ScPd on Si(001), with Be segregated at the interface by ML-r²SCAN with HSE06 band edges (remark: this method failed a lab check) -> electron injection barrier 0.26 eV
TaCr2 on Si(111) by ML-r²SCAN with HSE06 band edges (remark: this method failed a lab check) -> electron injection barrier 0.47 eV
HfB2 on O-terminated diamond(001) by ML-r²SCAN with HSE06 band edges (remark: this method failed a lab check) -> electron injection barrier 3.51 eV
Zr3Cu4Si2 on Ge(111) by ML-r²SCAN with HSE06 band edges (remark: this method failed a lab check) -> electron injection barrier 0.46 eV
Ni2Ge on 6H-SiC(000-1) by ML-r²SCAN with HSE06 band edges (remark: this method failed a lab check) -> electron injection barrier 0.99 eV
Hf2Ga3 on Si(110), with Mo segregated at the interface by ML-r²SCAN with HSE06 band edges (remark: this method failed a lab check) -> electron injection barrier 0.40 eV
ScB2 on O-terminated diamond(001) by ML-r²SCAN with HSE06 band edges (remark: this method failed a lab check) -> electron injection barrier 3.62 eV
Pd3B on O-terminated diamond(001) by ML-r²SCAN with HSE06 band edges (remark: this method failed a lab check) -> electron injection barrier 2.83 eV